{"formula": "Zn0.875Cd0.125O/Ga0.6875Al0.3125N heterojunction, (0001) orientation, at the in-plane lattice constant of GaN", "xc": "ML-HSE06+SOC", "remark": "this method failed a lab check", "CBM of Al0.3125Ga0.6875N relative to Cd0.125Zn0.875O [eV]": 1.05}
{"formula": "In0.5Al0.5As0.4375P0.5625/In0.4375Ga0.5625As0.3125Sb0.6875 on InP(001)", "xc": "ML-HSE06+SOC", "remark": "this method failed a lab check", "CBM of In0.4375Ga0.5625As0.3125Sb0.6875 relative to In0.5Al0.5As0.4375P0.5625 [eV]": -0.30}
{"formula": "In0.75Ga0.25As0.5P0.5/In0.125Al0.125Ga0.75As0.875Sb0.125 heterojunction, (110) orientation, at the in-plane lattice constant of GaAs", "xc": "ML-HSE06+SOC", "remark": "this method failed a lab check", "CBM of In0.125Al0.125Ga0.75As0.875Sb0.125 relative to In0.75Ga0.25As0.5P0.5 [eV]": 0.25}
{"formula": "In0.625Al0.375P/In0.0625Al0.9375As0.5625P0.4375 on InP(001)", "xc": "ML-HSE06+SOC", "remark": "this method failed a lab check", "CBM of In0.0625Al0.9375As0.5625P0.4375 relative to In0.625Al0.375P [eV]": -0.29}
{"formula": "InAs/Hg0.5Cd0.5S0.625Se0.375 heterojunction, (001) orientation, at the in-plane lattice constant of InAs0.625P0.375", "xc": "ML-HSE06+SOC", "remark": "this method failed a lab check", "CBM of Hg0.5Cd0.5S0.625Se0.375 relative to InAs [eV]": -0.17}
{"formula": "GaSb0.5As0.5/Zn0.4375Cd0.5625S0.4375Se0.5625 heterojunction, (001) orientation, at the in-plane lattice constant of Zn0.6875Cd0.3125S", "xc": "ML-HSE06+SOC", "remark": "this method failed a lab check", "CBM of Zn0.4375Cd0.5625S0.4375Se0.5625 relative to GaAs0.5Sb0.5 [eV]": -0.44}
{"formula": "Ga0.625In0.375P/GaP0.4375As0.5625 heterojunction, (001) orientation, at the in-plane lattice constant of GaAs", "xc": "ML-HSE06+SOC", "remark": "this method failed a lab check", "CBM of GaAs0.5625P0.4375 relative to In0.375Ga0.625P [eV]": 0.02}
{"formula": "GaSb0.6875P0.3125/Si0.28125Ge0.59375Sn0.125 heterojunction, (001) orientation, at the in-plane lattice constant of In0.125Al0.875As", "xc": "ML-HSE06+SOC", "remark": "this method failed a lab check", "CBM of Si0.28125Ge0.59375Sn0.125 relative to GaP0.3125Sb0.6875 [eV]": -0.25}
{"formula": "Si/Cd0.25Mg0.75S0.75Se0.25 heterojunction, (110) orientation, at the in-plane lattice constant of Si", "xc": "ML-HSE06+SOC", "remark": "this method failed a lab check", "CBM of Cd0.25Mg0.75S0.75Se0.25 relative to Si [eV]": 0.17}
{"formula": "CdSe0.1875S0.8125/Al0.5Ga0.5As0.5625P0.25Sb0.1875 heterojunction, (001) orientation, at the in-plane lattice constant of GaAs", "xc": "ML-HSE06+SOC", "remark": "this method failed a lab check", "CBM of Al0.5Ga0.5As0.5625P0.25Sb0.1875 relative to CdS0.8125Se0.1875 [eV]": 1.00}
{"formula": "Ga0.8125In0.1875As/In0.5Al0.375Ga0.125P heterojunction, (001) orientation, at the in-plane lattice constant of GaP", "xc": "ML-HSE06+SOC", "remark": "this method failed a lab check", "CBM of In0.5Al0.375Ga0.125P relative to In0.1875Ga0.8125As [eV]": -0.03}
{"formula": "CdS/In0.375Al0.625As0.6875P0.3125 heterojunction, (110) orientation, at the in-plane lattice constant of GaAs0.25P0.75", "xc": "ML-HSE06+SOC", "remark": "this method failed a lab check", "CBM of In0.375Al0.625As0.6875P0.3125 relative to CdS [eV]": 0.51}
{"formula": "Hg0.1875Zn0.8125S0.125Te0.875/MgS heterojunction, (001) orientation, at the in-plane lattice constant of Si", "xc": "ML-HSE06+SOC", "remark": "this method failed a lab check", "CBM of MgS relative to Hg0.1875Zn0.8125S0.125Te0.875 [eV]": 0.37}
{"formula": "Al0.3125In0.6875As/InAs heterojunction, (001) orientation, at the in-plane lattice constant of GaSb", "xc": "ML-HSE06+SOC", "remark": "this method failed a lab check", "CBM of InAs relative to In0.6875Al0.3125As [eV]": -0.39}
{"formula": "AlAs/Al0.875In0.125P heterojunction, (001) orientation, at the in-plane lattice constant of GaAs", "xc": "ML-HSE06+SOC", "remark": "this method failed a lab check", "CBM of In0.125Al0.875P relative to AlAs [eV]": -0.32}
{"formula": "In0.5Ga0.5P/In0.25Al0.6875Ga0.0625P on In0.875Ga0.125As(001)", "xc": "ML-HSE06+SOC", "remark": "this method failed a lab check", "CBM of In0.25Al0.6875Ga0.0625P relative to In0.5Ga0.5P [eV]": 0.08}
{"formula": "In0.125Ga0.875P/GaP0.6875Sb0.3125 on In0.375Ga0.625As(001)", "xc": "ML-HSE06+SOC", "remark": "this method failed a lab check", "CBM of GaP0.6875Sb0.3125 relative to In0.125Ga0.875P [eV]": 0.16}
{"formula": "Cd0.0625Mg0.9375S/InP on GaAs0.8125P0.1875(001)", "xc": "ML-HSE06+SOC", "remark": "this method failed a lab check", "CBM of InP relative to Cd0.0625Mg0.9375S [eV]": -0.66}
{"formula": "GaAs0.9375P0.0625/GaSb on GaSb(001)", "xc": "ML-HSE06+SOC", "remark": "this method failed a lab check", "CBM of GaSb relative to GaAs0.9375P0.0625 [eV]": 0.75}
{"formula": "AlSb0.0625As0.9375/Ge heterojunction, (001) orientation, at the in-plane lattice constant of In0.3125Ga0.6875P", "xc": "ML-HSE06+SOC", "remark": "this method failed a lab check", "CBM of Ge relative to AlAs0.9375Sb0.0625 [eV]": 0.20}
{"formula": "In0.125Al0.375Ga0.5P/GaP0.4375As0.5625 heterojunction, (001) orientation, at the in-plane lattice constant of GaAs", "xc": "ML-HSE06+SOC", "remark": "this method failed a lab check", "CBM of GaAs0.5625P0.4375 relative to In0.125Al0.375Ga0.5P [eV]": 0.23}
{"formula": "Ga0.875In0.125As/Mg0.625Cd0.375Se heterojunction, (001) orientation, at the in-plane lattice constant of AlAs0.5625P0.4375", "xc": "ML-HSE06+SOC", "remark": "this method failed a lab check", "CBM of Cd0.375Mg0.625Se relative to In0.125Ga0.875As [eV]": 0.05}
{"formula": "AlN/In0.0625Al0.75Ga0.1875N heterojunction, (0001) orientation, at the in-plane lattice constant of GaN", "xc": "ML-HSE06+SOC", "remark": "this method failed a lab check", "CBM of In0.0625Al0.75Ga0.1875N relative to AlN [eV]": -0.72}
{"formula": "Ga0.5625In0.4375Sb/InAs heterojunction, (001) orientation, at the in-plane lattice constant of InAs", "xc": "ML-HSE06+SOC", "remark": "this method failed a lab check", "CBM of InAs relative to In0.4375Ga0.5625Sb [eV]": -0.80}
{"formula": "GaAs0.125P0.625Sb0.25/Al0.5625Ga0.4375P on GaP(001)", "xc": "ML-HSE06+SOC", "remark": "this method failed a lab check", "CBM of Al0.5625Ga0.4375P relative to GaAs0.125P0.625Sb0.25 [eV]": -0.16}
{"formula": "MgS/Al0.75Ga0.25As0.6875Sb0.3125 heterojunction, (001) orientation, at the in-plane lattice constant of GaAs", "xc": "ML-HSE06+SOC", "remark": "this method failed a lab check", "CBM of Al0.75Ga0.25As0.6875Sb0.3125 relative to MgS [eV]": -0.17}
{"formula": "GaAs0.3125Sb0.6875/Si0.03125Ge0.96875 on GaAs(001)", "xc": "ML-HSE06+SOC", "remark": "this method failed a lab check", "CBM of Si0.03125Ge0.96875 relative to GaAs0.3125Sb0.6875 [eV]": -0.15}
{"formula": "Ga0.875In0.125N/Mg0.0625Cd0.25Zn0.6875O heterojunction, (0001) orientation, at the in-plane lattice constant of Cd0.25Zn0.75O", "xc": "ML-HSE06+SOC", "remark": "this method failed a lab check", "CBM of Mg0.0625Cd0.25Zn0.6875O relative to In0.125Ga0.875N [eV]": -0.41}
{"formula": "Cd0.5625Hg0.4375Se/MgTe0.5625S0.4375 heterojunction, (001) orientation, at the in-plane lattice constant of ZnTe", "xc": "ML-HSE06+SOC", "remark": "this method failed a lab check", "CBM of MgS0.4375Te0.5625 relative to Hg0.4375Cd0.5625Se [eV]": 1.72}
{"formula": "Hg0.0625Cd0.375Mg0.5625S/Ga0.75Al0.25Sb heterojunction, (001) orientation, at the in-plane lattice constant of InP", "xc": "ML-HSE06+SOC", "remark": "this method failed a lab check", "CBM of Al0.25Ga0.75Sb relative to Hg0.0625Cd0.375Mg0.5625S [eV]": 0.47}
{"formula": "GaN/Ga0.9375In0.0625N heterojunction, (0001) orientation, at the in-plane lattice constant of Al0.0625Ga0.9375N", "xc": "ML-HSE06+SOC", "remark": "this method failed a lab check", "CBM of In0.0625Ga0.9375N relative to GaN [eV]": -0.18}
{"formula": "In0.6875Ga0.3125As0.5625Sb0.4375/In0.5Al0.5As0.5Sb0.5 heterojunction, (001) orientation, at the in-plane lattice constant of GaSb", "xc": "ML-HSE06+SOC", "remark": "this method failed a lab check", "CBM of In0.5Al0.5As0.5Sb0.5 relative to In0.6875Ga0.3125As0.5625Sb0.4375 [eV]": 0.62}